## MgSnAsSb [Cc], (010) surface, from the bulk band edges
ML-HSE06 hybrid DFT results
ionization potential: 5.11 eV

## Nb(100)–single-layer WS2 interface
ML-r2SCAN+rVV10 results
unrelaxed work of separation: 2.01 J/m²

## glassy 56.2Y2O3–43.8BaO (mol%)
ML-r2SCAN with HSE06's shift results
remark: a learned potential made the glass; this method failed a lab check
estimated Tauc gap: 4.72 eV

## Ba2SrGa [Cmcm], (010) slab
ML-r2SCAN+rVV10 results
work function: 2.43 eV

## Al8C [P2_1]
ML-r2SCAN meta-GGA results
estimated band gap: 0.00 eV

## cubic HfC(100)/tetragonal SrMoO4(001) Schottky contact
ML-r2SCAN+rVV10 with HSE06 band edges results
remark: this method failed a lab check
electron barrier: 0.81 eV

## C6H14Cl2MnN2O4 [P2_1]
ML-HSE06 hybrid DFT results
estimated band gap: 5.36 eV

## Ge(SeO3)2 [P2_1/c], O_i
ML-r2SCAN with HSE06 band edges results
remark: further charges may be stable
transition level above valence band (+1/0): 0.97 eV

## glassy 37.9Al2O3–37.2HfO2–24.8SiO2 (mol%)
ML-r2SCAN with HSE06's shift results
remark: a learned potential made the glass; this method failed a lab check
estimated Tauc gap: 5.99 eV

## Ba2(Se2O5)(SeO3) [P-1], S on O's site
ML-HSE06 hybrid DFT results
remark: further charges may be stable
transition level above valence band (+1/0): 1.77 eV

## Be3WO6 [C2/c]
ML-r2SCAN+rVV10 results
estimated band gap: 3.29 eV

## Co(0001)/ScPO4(100)
ML-r2SCAN+rVV10 with HSE06 band edges results
electron barrier: 2.21 eV

## PaV3Cr3Ga3Ni5 [I-4]
ML-r2SCAN meta-GGA results
shear modulus: 72 GPa

## HgSnSe3 [Pnma]
ML-HSE06 hybrid DFT results
estimated band gap: 0.82 eV

## SrZn2As2 [P-3m1], (10-11) slab, from the bulk band edges
ML-r2SCAN+rVV10 results
ionization potential: 3.76 eV

## Zr(10-10)–single-layer HfSe2 interface
ML-r2SCAN+rVV10 with HSE06 band edges results
remark: this method failed a lab check
electron barrier: 0.28 eV

## glassy Ga20Si9Se37Te34
ML-r2SCAN+D3 results
remark: a learned potential made the glass
estimated gap without tail states: 1.30 eV

## Co17Ni12 [I-43m], (100) slab
ML-r2SCAN meta-GGA results
surface energy: 2.39 J/m²

## alpha-chromium, lanthanum dissolved at low concentration
ML-r2SCAN meta-GGA results
heat of solution from its element: 4.81 eV

## NaNbS6 [Cc], Nb–Na antisite pair, charge: 0
ML-r2SCAN+rVV10 results
energy to exchange two nearby atoms: 2.97 eV

## amorphous Hf52Sr29Al19 oxide
ML-r2SCAN with HSE06's shift results
remark: a learned potential made the glass; this method failed a lab check
estimated Tauc gap: 5.57 eV

## ScNi6Cd4 [P-1]
ML-r2SCAN meta-GGA results
resistivity at 300 K: 16.9 μΩ cm

## SrRh2S4 [Pmmn], (001) slab, from the bulk band edges
ML-HSE06 hybrid DFT results
ionization potential: 3.91 eV

## Mn2NiGe2 [Pmc2_1], (100) slab
ML-r2SCAN meta-GGA results
work function: 4.44 eV

## MgCrO(PO4) [C2/c]
ML-r2SCAN+U results
formation energy: -2.65 eV per atom

## Ca3VO [Pm-3m]
ML-r2SCAN meta-GGA results
bulk modulus: 51.1 GPa

## MgBaS2 [R-3m]
ML-r2SCAN meta-GGA results
static dielectric constant: 18.9

## glassy 66B2O3–22.6La2O3–11.3SnO2 (mol%)
ML-r2SCAN+rVV10 results
remark: a learned potential made the glass
formation energy: -2.84 eV/atom

## Y8As3NS4 [R-3m]
ML-r2SCAN meta-GGA results
formation energy: -2.02 eV per atom

## amorphous Ta56Zr29P15 oxide
ML-r2SCAN+rVV10 results
remark: a learned potential made the glass
formation energy: -3.11 eV/atom

## Mg4AuIn3 [P4/mmm]
ML-r2SCAN meta-GGA results
plasma frequency: 8.42 eV

## Al2O3 with a Mn3Al overlayer
ML-r2SCAN meta-GGA results
remark: a learned potential made the glass; this method failed a lab check
effective work function: 3.90 eV